crystal & symmetry & functional & electrical resistivity at 300 K [μΩ-cm] \\
\hline
Ca3Nb2Cu2Si2Ni14 & Cm & ML-r²SCAN & 46.0 \\
Fe$_{5}$Ni & Cmmm & ML-PBEsol & 7.0 \\
Rh2WPd & P4/mmm & ML-PBEsol & 13.1 \\
Hf$_{3}$Zr$_{3}$TaPdC$_{5}$ & P1 & ML-r²SCAN & 46 \\
NaPd$_{3}$Pb$_{5}$ & P6/mmm & ML-r²SCAN & 43.7 \\
Mn$_{2}$RuHf & Pmmm & ML-PBEsol & 44.7 \\
ScMnAl & Imma & ML-r²SCAN & 36.7 \\
TaCoGa$_{5}$ & P4/mmm & ML-r²SCAN & 23.8 \\